Estimates for ideal, clean interfaces

Compound	Method	Interface separation energy [J m⁻²]
Im-3m Ta(100) on C2/m NbTe2(10-1)	estimated r2SCAN+rVV10	2.42
tetragonal AlInP2(001) [zincblende (100)]/cubic MgAl2O4(100) junction	estimated r2SCAN+rVV10	1.57